1. Ga$_2$Ir$_3$La$_5$Ni$_{11}$Pr (P6/mmm): ML-r²SCAN shear elastic modulus 45.2 GPa
2. (01$\bar{1}$5)-oriented Al$_3$Au$_2$Ti$_3$ surface (R3m): ML-r²SCAN+rVV10 surface energy 1.88 J/m²
3. AuMoZr$_2$ (P4/mmm): ML-r²SCAN estimated energy gap 0.00 eV
4. crystalline Sb on amorphous ZrO2: ML-r²SCAN (remark: a learned potential made the glass) unrelaxed work of adhesion 0.25 J/m²
5. calcium (Ca) (P6$_3$/mmc), Ga in dilute solid solution: ML-r²SCAN solution energy relative to the elemental solute -0.49 eV
6. PtIn$_2$/Si(100) metal-semiconductor junction, with segregated Mg: ML-r²SCAN with HSE06 band edges (remark: this method failed a lab check) electron Schottky barrier 0.64 eV
7. B$_{10}$Cr$_{22}$Ga$_3$TiZn$_3$ (Pmmn): ML-r²SCAN B$_0$ 161 GPa
8. Co$_4$NaZr$_4$ (P4$_2$/n): ML-r²SCAN shear elastic modulus 35.6 GPa